ML-DFT (r2SCAN) predicts that an YPb2/4H-SiC(0001) Schottky junction has an interfacial energy σ of 1.38 J/m2. ML-r2SCAN+rVV10 with HSE06 band edges predicts that monolayer Bi2Se3 on Ti2CCl2 (remark: this method failed a lab check) has a Schottky barrier height for electrons of -0.57 eV. ML-DFT (r2SCAN) predicts that an amorphous SiO2/HfO2 gate stack with 75% Ra–25% Y oxide dipole layer (remark: a learned potential made the glass; this method failed a lab check; the HfO2 is largely crystalline) has a gate threshold voltage shift of -0.968 V. ML-r2SCAN+rVV10 gives NaK2AgH4 (space group Cmcm) a CBM effective mass of 0.60 m₀. ML-DFT (r2SCAN) predicts that an ErS/BeTe(001) Schottky junction has an interfacial energy σ of -0.24 J/m2. ML-DFT (r2SCAN) predicts that Ti9CuZn2 (space group P4/mmm) has a heat of formation of -0.08 eV per atom. ML-DFT (r2SCAN) predicts that Hf2GeAs (space group P4/mmm) has an estimated energy band gap of 0.00 eV. ML-r2SCAN with HSE06 band edges gives W_Ta in calcium bismuth tantalate (space group Cmc21) (remark: further charges may be stable) a trap level Et − Ev (+/0) of 3.27 eV. ML-r2SCAN+rVV10 predicts that Mn2NbAg (space group P4/mmm) has an estimated energy band gap of 0.00 eV. ML-DFT (r2SCAN) predicts that LuAl3(BO3)4 (space group R32) has an isotopically pure average lattice thermal conductivity at 300 K (r2SCAN, BTE) of 9.9 W/(m·K). ML-DFT (r2SCAN) predicts that a dilute Rh solute in Ir (space group Fm-3m) has a solution energy E_sol (elemental solute reference) of -0.09 eV. ML-hybrid DFT (HSE06) gives the (001) facet of Ba4SrAu2O8 (space group I4/mmm) (from the bulk band edges) an ionisation energy of 3.76 eV. ML-DFT (r2SCAN) predicts that Rb3As6N11 (space group P4132) (remark: without LO-TO splitting) has a highest phonon wavenumber at q = 0 (without LO–TO splitting) of 1049 cm⁻¹. ML-DFT (r2SCAN) predicts that CaTi2Sn2 (space group C2/m) (remark: without LO-TO splitting) has a highest phonon wavenumber at q = 0 (without LO–TO splitting) of 261 cm⁻¹. ML-DFT (r2SCAN) predicts that Ba2Ge3O6(TeO3)2 (space group P213) (temperature: 300) has an isotopically pure average lattice thermal conductivity at 300 K (r2SCAN, BTE) of 1.31 W/(m·K). ML-DFT (r2SCAN) predicts that the (100) facet of Zr4TlCu5S11 (space group F-43m) has an E_ads(H) from r2SCAN of 0.06 eV. ML-DFT (r2SCAN) predicts that the (111) facet of hafnium oxide (space group Pbcn) has an ionisation energy of 7.04 eV. an ML model of the study of adsorption in HSE06+D4 (starting from r2SCAN's structures) predicts that the (010) surface of Ag4MgGe2S7 (space group Cc) has a hydrogen adsorption energy E_ads at the HSE06-D4 level of -0.23 eV. ML-DFT (r2SCAN) gives the (111) facet of Zr3PbC (space group Pm-3m) a vacuum work function of 4.17 eV. ML-r2SCAN+rVV10 with HSE06 band edges predicts that Bi_Se in ordered Cd0.5Zn0.5Se (space group I-42d) (at the allowed chemical potentials that minimize its formation energy) (remark: further charges may be stable) has an energy of defect formation with the Fermi level at the gap centre of 1.63 eV. ML-DFT (r2SCAN) gives Br-doped Ti at 400 K an intergranular segregation free energy of -0.58 eV. ML-DFT (r2SCAN) predicts that the (11-20) facet of CaPd2C (space group P6222) has a surface energy of 1.23 J/m2. ML-DFT (r2SCAN) predicts that Ba2TaZn5B6Au5 (space group P21/m) has a heat of formation of -0.35 eV per atom.